Machine-learning estimates, not calculations

When the magnesium–rhenium complex (Mg_Hf–Re_Hf) in ferroelectric orthorhombic hafnium oxide is calculated with ML-predicted HSE06 hybrid DFT (remark: shallow levels aren't counted), the (3+/1+) defect level above the top of the valence band is 0.69 eV.